However they are worded, all statements below give machine-learned estimates of the named method's results, not calculations or measurements. Some random noise has been added.

We report the ML-r2SCAN+rVV10 work of separation for Mn5Si3-type Ti5Si3(10-10) covered first with 0.30 ML of N and then with Ta(110) (remark: this method has passed no lab check, and failed one on pairs that react) as 4.4 J/m².
When Mo(110) bonded to V-ended A15-type V3Si(001) with H at a coverage of 0.75 ML in between (remark: this method has passed no lab check, and failed one on pairs that react) is treated with ML-r2SCAN+rVV10, the relaxed interfacial work of separation is 3.51 J/m2.
In the case of S on a host lattice site at the interface between amorphous Al0.8Y0.2O1.5 and Ge(001) (remark: an idealized interface; a learned potential made the glass), the dopant segregation energy (positive if the dopant prefers the semiconductor interior to every interface site) from ML-r2SCAN is -1.1 eV.
The ML-r2SCAN result for the segregation energy per dopant atom of the W_i defect at the Si(001) face beneath a layer of Gd (remark: an idealized interface) is -3.4 eV.
The predicted attachment energy (one extra neutral interstitial joining a neutral cluster, positive if bound) for the defect in germanium made by adding an interstitial Pd atom to a cluster of two S substituted next to a vacancy, using ML-HSE06, is 2.12 eV.
Estimated defect-defect binding energy for the 1NN complex of substitutional Nb on the Si site with Sc at a site normally held by Si in silicon (remark: all defects neutral) (ML-HSE06): about 3.2 eV.
Question: For a single O vacancy next to a single vanadium atom replacing Ga in crystalline InGaZnO4, with Ga and Zn ordered in rows (remark: all defects neutral), what is the defect-pair binding energy in ML-HSE06? Answer: -0.1 eV.
The ML-r2SCAN segregation energy (dopant energy at the best interface site minus that inside the semiconductor) for interstitial Cl at the interface between Hf2Au and Si(110) (remark: an idealized interface) is -4.2 eV.
Checked the ML-HSE06 cluster binding energy (isolated neutral vacancy and dopants minus the neutral cluster) for a vacancy decorated with two Bi and two Sb on adjacent substitutional sites in Si and got 6.65 eV.
[ML-r2SCAN] The segregation energy (negative when the best interface site is more stable than a site inside the semiconductor) for the C interstitial at the interface of ZrSi on Si(110) (remark: an idealized interface) is -2.1 eV.
ML-HSE06 trap binding energy (last interstitial only, all species neutral, positive if trapped) for an interstitial S atom bound to a single TeV defect in silicon: about 4.5 eV.
In the case of the Ga_Si substitutional defect adjacent to one Zr atom in an interstitial position in SiGe (F-43m), the binding energy (neutral pair relative to its separate neutral parts, positive if bound) from ML-HSE06 is 1.32 eV.
The entry for ζ-Fe2N-type V2C(111) coated with Sr(111), with 1.0e15 O atoms per square centimetre at the boundary (remark: this method has passed no lab check, and failed one on pairs that react) records the ML-r2SCAN+rVV10 relaxed separation work as 2.1 J/m2.
